# Approximate values from a learned model for materials that may not exist

Crystal & Space group & Method & Predicted bandgap [eV] \\
\hline
CsKNaAlH2F4 & I-4m2 & ML-r2SCAN+rVV10 & 6.06 \\
Cs3K2RbBe3I12 & P1 & ML-r2SCAN+rVV10 & 4.35 \\